Surrogate-model predictions

tetragonal silver indium selenide (101) covered by A15 trichromium silicide (110) was studied in ML-estimated r2SCAN+rVV10 (remark: this method failed a lab check: work of separation), where its work of separation equals 2.77 J/m². monoclinic Ba$_2$Bi$_2$O$_5$(100) covered by orthorhombic molybdenum diphosphide (010) was studied in ML-estimated r2SCAN+rVV10 (remark: this method failed a lab check: work of separation), where its work of separation equals 0.94 J/m². orthorhombic Ba$_3$P$_4$(010) covered by rhombohedral nickel subsulfide (01$\bar{1}$2) was studied in ML-estimated r2SCAN+rVV10 (remark: this method failed a lab check: work of separation), where its work of separation equals 1.53 J/m². Within ML-estimated r2SCAN+rVV10, CsCl-type HoHg(110) covered by hexagonal ruthenium(10$\bar{1}$0) is found to have a work of separation of 3.61 J/m². Within ML-estimated r2SCAN+rVV10, Pm-3m TiTc(110) on I41/amd MoB(001) is found to have a work of separation of 5.49 J/m². tetragonal Ba$_2$ZrO$_4$(110) covered by PbFCl-type lanthanum fluorosulfide (101) was studied in ML-estimated r2SCAN+rVV10, where its work of separation equals 1.13 J/m². hexagonal pentatitanium trisilicide (0001) covered by C15 YRh$_2$(100) was studied in ML-estimated r2SCAN+rVV10, where its work of separation equals 4.37 J/m². Within ML-estimated r2SCAN+rVV10, zircon-type calcium chromate (100) covered by orthorhombic potassium triselenide (110) is found to have a work of separation of 0.47 J/m².